Estimated by a model fitted to DFT

Ir(111) (Fm-3m) on a Ni₂Ge(101) (Pnma) substrate by ML-estimated r2SCAN+rVV10 => work of separation per unit area 4.07 J/m²
P63/mmc AuSn(0001) on P-3m1 Cs2PtC2(10-10) by ML-estimated r2SCAN+rVV10 (remark: this method failed a lab check: work of separation) => work of separation per unit area 0.49 J/m²
AgLaOS(001) (P4/nmm) on a BaWO₄(001) (I4₁/a) substrate by ML-estimated r2SCAN+rVV10 => work of separation per unit area 0.67 J/m²
Ni₃Se₂(01-12) (R32) on a Mo₂C(010) (Pbcn) substrate by ML-estimated r2SCAN+rVV10 => work of separation per unit area 2.85 J/m²
Fddd RuAl2(001) on I4122 CdAs2(100) by ML-estimated r2SCAN+rVV10 => work of separation per unit area 1.74 J/m²
CaPtO₃(010) (Cmcm) on a RbBr(100) (Fm-3m) substrate by ML-estimated r2SCAN+rVV10 => work of separation per unit area 1.12 J/m²
PmPo(100) (Fm-3m) on a HgPo(110) (Fm-3m) substrate by ML-estimated r2SCAN+rVV10 => work of separation per unit area 1.19 J/m²
Ta₂Ni(101) (I4/mcm) on an In(101) (I4/mmm) substrate by ML-estimated r2SCAN+rVV10 => work of separation per unit area 3 J/m²
LaMg(111) (Pm-3m) on an AcH₂(111) (Fm-3m) substrate by ML-estimated r2SCAN+rVV10 => work of separation per unit area 1.23 J/m²
Cmcm NiB(111) on Pna21 MgSiN2(100) by ML-estimated r2SCAN+rVV10 (remark: this method failed a lab check: work of separation) => work of separation per unit area 2.42 J/m²
Ti₂GaN(0001) (P6₃/mmc) on a CuSbS₂(001) (Pnma) substrate by ML-estimated r2SCAN+rVV10 (remark: this method failed a lab check: work of separation) => work of separation per unit area 3.72 J/m²
PrH₂(110) (Fm-3m) on a CrB(010) (Cmcm) substrate by ML-estimated r2SCAN+rVV10 => work of separation per unit area 2.83 J/m²